* NbN(100) contact to ML SnO: ML-r2SCAN+rVV10 work per unit area to rigidly separate the interface 1.16 J/m^2
* Ba4LiCsSbPO2 [Pmma, No. 51]: ML-HSE06 predicted E_gap 1.17 eV
* AuRh2 [P-3, No. 147], (01-12) surface plane: ML-r2SCAN workfunction 5.05 eV
* Ag3Rh2Ni2 [C2/m, No. 12]: ML-r2SCAN intraband plasma frequency 4.07 eV
* bilayer RuCaS4: ML-r2SCAN+rVV10 (remark: this method failed a lab check) separation work 0.402 J/m^2
* Pb2SbH [R-3m], interstitial F: an ML model of the study of a defect (r2SCAN+rVV10, against HSE06's band edges) (remark: further charges may be stable) E_form (mid-gap Fermi level, growth conditions favoring the defect) 0.84 eV
* Au2Bi in contact with AlN(10-10): ML-r2SCAN with HSE06 band edges (remark: this method failed a lab check) electron barrier height 2.91 eV
* ReW9 [P4/mmm, No. 123]: ML-r2SCAN K0 328 GPa
* amorphous Zn76Ge16W8 oxide: ML-r2SCAN+rVV10 (remark: a learned potential made the glass) modulus of elasticity 82 GPa
* TiO2(110) (P42/mnm)/trigonal SiO2(10-10) heterointerface: ML-r2SCAN+rVV10 with HSE06 band edges valence band lineup (TiO2 measured from SiO2) 0.96 eV
* NiCeF6 [Fm-3m, No. 225]: ML-r2SCAN+U and HSE06 static dielectric constant 6.11
* Al13Si3BiO27 [I41md], P on Si's site, in the growth that favours it most: ML-r2SCAN with HSE06 band edges (remark: further charges may be stable) defect formation energy E^f for a mid-gap Fermi level 0.82 eV
* Fr2KGdCl6 [Fm-3m]: ML-r2SCAN+rVV10 mh* 3.4 m_e
* K0.5Ag0.5TaO3/K0.5Ag0.5SbO3 on K0.5Ag0.5TaO3(001): an ML model of a dielectric-dependent hybrid+SOC (remark: this method failed a lab check) conduction band lineup (K0.5Ag0.5SbO3 measured from K0.5Ag0.5TaO3) -2.16 eV
* ordered Ba0.5Ca0.5TaO2N [P21, No. 4]: ML-HSE06 (remark: without LO-TO splitting) highest optical phonon frequency at Γ 995 cm⁻¹
* two-layer Ca2CoO2Br2: ML-r2SCAN+rVV10 (remark: this method failed a lab check) separation work 0.297 J/m^2